These calculated values have been blurred a little, so none is exact.

For Zn$_{Ga}$–Va$_{Ga}$ in monoclinic gallia (remark: Zn_Ga–v_Ga can rearrange into a lower defect; v_Ga can rearrange into a lower defect), we find the approximate HSE06 binding energy of the complex (positive = bound) for neutral pair from neutral constituents to be 0.9 eV.
Note on Mg$_{Si}$–O$_{N}$ in β-trisilicon tetranitride (P6$_{3}$/m, #176) (remark: the host may rearrange around O_N(0)): binding energy of the complex (positive = bound) for neutral pair from neutral constituents with approximate HSE06 is about 5.4 eV.
In approximate HSE06, the binding energy of the complex (positive = bound) for neutral pair from neutral constituents associated with Zr$_{Al}$–Zr$_{Al}$ in aluminium nitride is about 1.22 eV.
Here the binding energy of the complex (positive = bound) for neutral pair from neutral constituents for Cl$_{O}$–F$_{O}$ in monoclinic gallia is given by approximate HSE06 as -0.2 eV.
